MnS6Sb3Tl (P31c) | ML-r2SCAN and PBEsol+U | static relative permittivity 29.4
Pm-3m CoGa(111) on I-42d CuGaSe2(110) | ML-r2SCAN+rVV10 (remark: this method failed a lab check) | ideal work of separation (W_sep) 2.05 J m-2
Al0.6875Ga0.3125Sb/In0.8125Al0.1875As on MgS0.5Te0.5(110) | ML-HSE06 with spin–orbit coupling (remark: this method failed a lab check) | conduction band offset Ec(second layer) − Ec(first layer) -1.03 eV
Au5In3O20Tl2 (R3m) | ML-DFT-r2SCAN | modulus of rigidity 48.7 GPa